tetragonal Ba3Zr9Nb6Zn (I4mm), (101) surface plane / ML-DFT-PBEsol / surface energy 1.17 J/m2
a-W0.67Ti0.23Co0.1 / ML-DFT-r2SCAN (remark: a learned potential made the glass) / formation energy 0.27 eV/atom
tetragonal Mn2Cr2As12Pd3S17 (I-42d) / ML-r2SCAN+rVV10 / shear modulus 13.9 GPa
orthorhombic SrMn2O8 (Fddd) / ML-DFT-HSE06 / electronic permittivity 4.31
rhombohedral LiLuZn2Te4 (R3m) / ML-DFT-r2SCAN / electronic permittivity by r2SCAN 7.27
melt-quenched amorphous titanium silicon aluminum oxynitride (Si/(Ti+Si+Al) = 0.28, Al/(Ti+Si+Al) = 0.11, N/(N+O) = 0.3) / ML-DFT-r2SCAN (remark: a learned potential made the glass) / predicted gap with tail states 2.03 eV
tetragonal Na10Zr5SiGe8 (I-4m2) / ML-DFT-HSE06 / predicted band gap 0.51 eV
orthorhombic Ti3NiO2 (Fddd), neutral oxygen monovacancy, O-rich conditions / ML-DFT-r2SCAN / formation energy 5.56 eV
InP3 on GaN(000-1) / ML-r2SCAN with HSE06 band edges (remark: this method failed a lab check) / electron barrier 0.42 eV
CaTe (Fm-3m), interstitial Ca, in the growth that favours it most / ML-r2SCAN with HSE06 band edges (remark: further charges may be stable) / formation energy with Fermi level in mid gap 1.75 eV
monoclinic Ba2PuSbO6 (P21) / ML-DFT-HSE06 / predicted band gap 2.64 eV
β-In0.5Al0.5GaO3/β-Ga0.75Al1.25O3 heterojunction (substrate: β-Al1.25In0.5Ga0.25O3(−201)) / an ML model of a dielectric-dependent hybrid+SOC (remark: this method failed a lab check) / hole barrier from the first layer into the second 0.63 eV
triclinic C13H10ClFO3S2 (P-1) / ML-DFT-HSE06 / predicted band gap 3.49 eV
monoclinic Ti3N (P21/c) / ML-DFT-r2SCAN / bulk modulus 170 GPa
Zr5P2S4 in bilayer form / ML-r2SCAN+rVV10 (remark: this method failed a lab check) / work of separation 0.374 J/m²
cubic NaI(100)/cubic SrO(100) / ML-r2SCAN+rVV10 with HSE06 band edges / valence offset (film less substrate) -0.40 eV